Learned estimates of DFT results for known or invented materials (not calculations):

We ran ML-r2SCAN with hybrid band edges on a 4H-SiC channel with an amorphous Y0.7Er0.3O1.5 dielectric (remark: a learned potential made the glass; this method failed a lab check; 4f levels left out) and found that its CBO (Y0.7Er0.3O1.5 − 4H-SiC) is -0.14 eV.
When a 4H-SiC channel with an amorphous B2Hf2O7 dielectric is calculated with ML-r2SCAN with hybrid band edges (remark: a learned potential made the glass; this method failed a lab check), the CBO (B2Hf2O7 − 4H-SiC) is 1.59 eV.
When a MoSe2 monolayer channel with an amorphous Al0.9Y0.1O1.5 dielectric is calculated with ML-r2SCAN with hybrid band edges (remark: a learned potential made the glass; this method failed a lab check), the CBO (Al0.9Y0.1O1.5 − MoSe2) is 1.87 eV.
We ran ML-r2SCAN with hybrid band edges on a GaN channel with an amorphous Ta0.8Nd0.2O2.3 dielectric (remark: a learned potential made the glass; this method failed a lab check; 4f levels left out) and found that its CBO (Ta0.8Nd0.2O2.3 − GaN) is 1.47 eV.
When amorphous Hf0.9Be0.1O1.9 on GaN is calculated with ML-r2SCAN with hybrid band edges (remark: a learned potential made the glass; this method failed a lab check), the CBO (Hf0.9Be0.1O1.9 − GaN) is 1.93 eV.
We ran ML-r2SCAN with hybrid band edges on a WSe2 monolayer channel with an amorphous Hf0.9Lu0.1O1.95 dielectric (remark: a learned potential made the glass; this method failed a lab check) and found that its CBO (Hf0.9Lu0.1O1.95 − WSe2) is 1.63 eV.
When amorphous Nb2Zr2O9 on GaN is calculated with ML-r2SCAN with hybrid band edges (remark: a learned potential made the glass; this method failed a lab check), the CBO (Nb2Zr2O9 − GaN) is 0.92 eV.
We ran ML-r2SCAN with hybrid band edges on a 3C-SiC channel with an amorphous Ba0.6Ta0.4O1.6 dielectric (remark: a learned potential made the glass; this method failed a lab check) and found that its CBO (Ba0.6Ta0.4O1.6 − 3C-SiC) is 2.53 eV.
When amorphous Tm0.9Mg0.1O1.45 on Si is calculated with ML-r2SCAN with hybrid band edges (remark: a learned potential made the glass; this method failed a lab check; 4f levels left out), the CBO (Tm0.9Mg0.1O1.45 − Si) is 1.65 eV.
When a 4H-SiC channel with an amorphous Si0.7La0.3O1.13N0.48 dielectric is calculated with ML-r2SCAN with hybrid band edges (remark: a learned potential made the glass; this method failed a lab check), the CBO (Si0.7La0.3O1.13N0.48 − 4H-SiC) is 1.81 eV.
When a WS2 monolayer channel with an amorphous Si0.6Mg0.4O1.6 dielectric is calculated with ML-r2SCAN with hybrid band edges (remark: a learned potential made the glass; this method failed a lab check), the CBO (Si0.6Mg0.4O1.6 − WS2) is 2.54 eV.
When a MoS2 monolayer channel with an amorphous Ba2In2O5 dielectric is calculated with ML-r2SCAN with hybrid band edges (remark: a learned potential made the glass; this method failed a lab check), the CBO (Ba2In2O5 − MoS2) is 1.87 eV.
We ran ML-r2SCAN with hybrid band edges on an InAlAs2 channel with an amorphous Si0.7Mg0.3O1.7 dielectric (remark: a learned potential made the glass; this method failed a lab check) and found that its CBO (Si0.7Mg0.3O1.7 − InAlAs2) is 2.84 eV.
When amorphous Si0.6Al0.4N1.2 on Si is calculated with ML-r2SCAN with hybrid band edges (remark: a learned potential made the glass; this method failed a lab check), the CBO (Si0.6Al0.4N1.2 − Si) is 1.34 eV.
When an In2AsP channel with an amorphous Si0.6Ge0.4O2 dielectric is calculated with ML-r2SCAN with hybrid band edges (remark: a learned potential made the glass; this method failed a lab check), the CBO (Si0.6Ge0.4O2 − In2AsP) is 3.45 eV.
We ran ML-r2SCAN with hybrid band edges on amorphous Zr0.6Lu0.4O1.8 on InAs (remark: a learned potential made the glass; this method failed a lab check) and found that its CBO (Zr0.6Lu0.4O1.8 − InAs) is 3.15 eV.